Estimates from a network trained on simulations for materials that may not exist.

compound	space group	method	result
Na₂ZnH₄	Pnma	ML-hybrid DFT (HSE06)	electronic part of the polarisability (αel) 8.2 Å³ per formula unit
ZrIn2Ga4	I4/mmm	ML-DFT (r2SCAN)	ρλ along the most favorable axis 12.5 ×10⁻¹⁶ Ω m²
La₃Ag₄P₄O₂	I4/mmm	ML-DFT (r2SCAN)	E_coh per atom 4.68 eV/atom
MnAl₂In₂Te₇	P2₁/c	ML-r2SCAN+rVV10 shifted to the HSE06 gap	predicted energy difference ΔE (absorption onset minus band gap) 0.217 eV
Ta4GeSn2As	P-6m2	ML-DFT (r2SCAN)	interband ε2 at 2 eV 19.4
LaB5Al7	P4mm	ML-DFT (r2SCAN)	minimum plasma energy ħω_p 2.42 eV
HfZr₂VN₄	P2/m	ML-DFT (r2SCAN)	E_coh per atom 6.97 eV/atom
Ca2Cu4Zn3Sn	P-4m2	ML-DFT (r2SCAN)	reflectance (λ = 633 nm) 78.6 %
CdZnTeS	R3m	ML-r2SCAN+rVV10	hole effective mass in the ab plane 0.32 mₑ
Ta₃Cu₄Sn₇	C2/m	ML-DFT (r2SCAN)	minimum plasma energy ħω_p 2.12 eV
Sc₄ZrPd₅	P4/mmm	ML-DFT (r2SCAN)	first (lowest) plasmon energy 10.9 eV
CsMgAlAs₂	Pnma	ML-HSE06+D3	volume per atom 25.9 Å^3/atom
ScTaIr₂Os₃Pd	P2₁/m	ML-DFT (r2SCAN)	maximum sphere-projected spin moment 0.37 Bohr magnetons
TaNb3Cr2GaSe6S6	P4/nmm	ML-r2SCAN+rVV10	maximum on-site magnetic moment 2.69 Bohr magnetons
CoFeP₂	P2₁/m	ML-DFT (r2SCAN)	Fermi-level density of states 0.245 per eV per atom
CaPd₂In	P6₃/mmc	ML-DFT (r2SCAN)	maximum ρλ over the transport axes 15.7 ×10⁻¹⁶ Ω m²